# Machine-learning estimates for real and hypothetical materials

Compound  Space group  System  Theory  Remark  Result
Y3Ga3Au2Zn  P-62m  -  ML-r2SCAN meta-GGA  -  shear modulus of elasticity 49 GPa
Ti2Pd9Ge  P4/mmm  neutral Pd-site vacancy, Pd-rich  ML-r2SCAN meta-GGA  -  energy of formation 1.4 eV
Pt2B (0001) contact on SrS (100)  -  -  ML-r2SCAN+rVV10 with HSE06 band edges  this method failed a lab check  electron Schottky barrier 1.0 eV
RuAl (110)/Mg2SiO4 (100) (olivine structure) interface  -  -  ML-r2SCAN+rVV10 with HSE06 band edges  -  electron Schottky barrier 3.3 eV
amorphous La2O3–Ta2O5–TiO2–WO3 (54.5 mol% La2O3, 10.7 mol% Ta2O5, 18.2 mol% TiO2, 16.5 mol% WO3)  -  -  ML-r2SCAN+rVV10  a learned potential made the glass  gravimetric density 6.5 g/cc
Si2O3Cl2  C2  -  ML-r2SCAN meta-GGA  -  electron effective mass m* 0.5 m_e
AgFeO2  R-3m  (11-20) surface  ML-r2SCAN+U  -  surface energy 1.0 J/m^2
Pr2NdCo3Ir6Pt3  P21/m  -  ML-r2SCAN meta-GGA  -  electrical resistivity at 300 K 71 μΩ-cm
BaCaSn2Pt8  P-4m2  -  ML-r2SCAN meta-GGA  -  predicted energy band gap 0.0 eV
ZnSiP2  Cc  -  ML-r2SCAN meta-GGA  -  direction-averaged coefficient of linear thermal expansion (CLTE) at 300 K 5 ppm/°C
BaHfN2 (001)/Cu2SnS3 (010) interface  -  -  ML-r2SCAN+rVV10 with HSE06 band edges  -  valence band offset (film relative to the substrate) 0.0 eV
Y2O3  Pnma  As substituting for O, in the growth that favours it most  ML-r2SCAN with HSE06 band edges  further charges may be stable  defect formation energy at mid-gap 2.5 eV
HfZn2CuNiAu  P4/mmm  -  ML-r2SCAN meta-GGA  -  shear modulus of elasticity 43 GPa
Ti6FeSn5O3  P21/c  -  ML-r2SCAN+rVV10  -  shear modulus of elasticity 48 GPa
Al5Ga3Pd16  Cm  -  ML-r2SCAN meta-GGA  -  plasma energy 4.0 eV
Ta5Al  Cmmm  -  ML-r2SCAN meta-GGA  -  shear modulus of elasticity 69 GPa